Machine-learning estimates, not calculations

* monoclinic HfO2, interstitial K and the O_Hf substitutional defect on neighbouring sites: ML-estimated HSE06 binding energy with pair and constituents neutral 3.96 eV
* C [Fd-3m], substitutional Mg on the C site and an interstitial Li atom side by side: ML-predicted HSE06 binding energy (positive if they attract) (between neutral defects) 5.93 eV
* θ-Al2O3 [C2/m], Sr_Al substitutional defect immediately neighbouring Si occupying one Al site: ML-predicted HSE06 binding energy (attraction positive) for Si_Al(+1) + Sr_Al(0) → Si_Al–Sr_Al(+1) 0.36 eV
* 3C-SiC, hafnium replacing a carbon atom beside beryllium substituting for silicon: ML-predicted HSE06 charge-neutral pair binding energy 4.11 eV